Surrogate-model predictions

* L12 ScRh3(111) with a hexagonal CuS(0001) overlayer: estimated r²SCAN+rVV10 work of separation (WoS) 2.95 J/m^2
* cubic TaIr3(111) with a CuAu-I-type MnPt(101) overlayer: estimated r²SCAN+rVV10 work of separation (WoS) 4.84 J/m^2
* trigonal CaIr2P2(0001) with a CaF2-type NiSi2(111) overlayer: estimated r²SCAN+rVV10 (remark: this method failed a lab check: work of separation) work of separation (WoS) 2.37 J/m^2
* Pa-3 CuS2(100) on F-43m NbFeSb(100): estimated r²SCAN+rVV10 (remark: this method failed a lab check: work of separation) work of separation (WoS) 2.58 J/m^2
* Ru(0001) on KBr(001) (rock salt structure): estimated r²SCAN+rVV10 (remark: this method failed a lab check: a work of adhesion's change between two substrates) interfacial cleavage energy 0.59 J/m^2
* face-centered cubic Ag(111) with a tetragonal Ta3B2(110) overlayer: estimated r²SCAN+rVV10 work of separation (WoS) 2.9 J/m^2
* L12 TmIn3(110) with a L12-ordered CuAu3(110) overlayer: estimated r²SCAN+rVV10 work of separation (WoS) 2.8 J/m^2
* rutile-type RuO2(100) with a cubic Co2MnGa(110) overlayer: estimated r²SCAN+rVV10 work of separation (WoS) 3.05 J/m^2
* trigonal Ag2F(10-10) with a hexagonal Ti(10-10) overlayer: estimated r²SCAN+rVV10 work of separation (WoS) 3.9 J/m^2
* Pnma GeS(100) on P-421m BaSe3(100): estimated r²SCAN+rVV10 work of separation (WoS) 0.37 J/m^2
* Pm-3n Mo3Ge(100) on P-3m1 Ba5Ta4O15(0001): estimated r²SCAN+rVV10 (remark: this method failed a lab check: work of separation) work of separation (WoS) 1.14 J/m^2
* hexagonal CaAgAs(10-10) with a rhombohedral TlBiS2(0001) overlayer: estimated r²SCAN+rVV10 work of separation (WoS) 1.06 J/m^2
* tetragonal GeO2(100) with a tetragonal Ba4As2O(110) overlayer: estimated r²SCAN+rVV10 work of separation (WoS) 0.76 J/m^2
* tetragonal TaO2(110) with a CsCl-type ErMg(110) overlayer: estimated r²SCAN+rVV10 work of separation (WoS) 2.83 J/m^2
* Cmcm ZrSi(001) on Pnma TiB(101): estimated r²SCAN+rVV10 work of separation (WoS) 3.22 J/m^2
* Fm-3m Rb2O(111) on Fm-3m Li2O(111): estimated r²SCAN+rVV10 work of separation (WoS) 0.23 J/m^2
* Pt(001) on BeO(11−20) (wurtzite structure): estimated r²SCAN+rVV10 (remark: this method failed a lab check: a work of adhesion's change between two substrates) interfacial cleavage energy 0.82 J/m^2
* P63/m Nb3S4(10-10) on Fm-3m Co2MnSi(110): estimated r²SCAN+rVV10 work of separation (WoS) 1.89 J/m^2
* monoclinic Ni5Ge3(100) with a tetragonal TaMoN(001) overlayer: estimated r²SCAN+rVV10 work of separation (WoS) 2.14 J/m^2
* hexagonal BaAgP(0001) with a cubic MgPd(111) overlayer: estimated r²SCAN+rVV10 (remark: this method failed a lab check: work of separation) work of separation (WoS) 1.05 J/m^2
* trigonal MgBe2N2(10-11) with a rhombohedral PdCoO2(0001) overlayer: estimated r²SCAN+rVV10 (remark: this method failed a lab check: work of separation) work of separation (WoS) 2.52 J/m^2
* orthorhombic BaZnOS(110) with a cubic PbSe(110) overlayer: estimated r²SCAN+rVV10 work of separation (WoS) 0.92 J/m^2
* P63/mmc C(0001) on Pnma Ca3SiO(110): estimated r²SCAN+rVV10 (remark: this method failed a lab check: work of separation) work of separation (WoS) 0.63 J/m^2
* rhombohedral Ga3PO7(11-20) with a face-centered cubic Pt(111) overlayer: estimated r²SCAN+rVV10 (remark: this method failed a lab check: work of separation) work of separation (WoS) 1.87 J/m^2